Approximate values from a learned model for possibly hypothetical materials (not simulated directly):

Compound  Symmetry  Functional  ω_p [eV]
rhombohedral intermetallic Mg₂Al₃Cu₁₀Ni₅  R3, No. 146  ML-r²SCAN  4.64
monoclinic manganese nickel germanide (MnNiGe₂)  Cm, No. 8  ML-r²SCAN  2.77
orthorhombic YRh₃BAs  Cmcm, No. 63  ML-r²SCAN  2.55
LiYSc2S4  P4/mmm  ML-r²SCAN  4.74
MgAg3  Pmmn  ML-r²SCAN  7.98
cubic intermetallic YBaZn₄  Im3̄m, No. 229  ML-r²SCAN  4.00
hexagonal intermetallic Mg₇Sc₂₁Ga₆Ni₃  P6̄2m, No. 189  ML-r²SCAN  1.62
orthorhombic intermetallic Ca₂Zn₄NiIr  Fmm2, No. 42  ML-r²SCAN  3.89
BaPt8P2  C2/m  ML-r²SCAN  3.36
monoclinic intermetallic Sr₄Au₂Zn  Pc, No. 7  ML-r²SCAN  2.17
RuFe14Al  P4/mmm  ML-r²SCAN  4.11
tetragonal palladium zirconium rhodium antimonide (Pd₂ZrRh₃Sb₄)  P4̄m2, No. 115  ML-r²SCAN  3.32
orthorhombic Ge₂AuGa  Cmcm, No. 63  ML-r²SCAN  4.34
rhombohedral Zr₁₅H₄Pd₁₈Pt₉  R3, No. 146  ML-r²SCAN  2.06
cubic Hf₂Mg₂CuPdPt₂  F4̄3m, No. 216  ML-r²SCAN  5.19
tetragonal intermetallic CaCu₂  I4₁/amd, No. 141  ML-r2SCAN+rVV10  5.03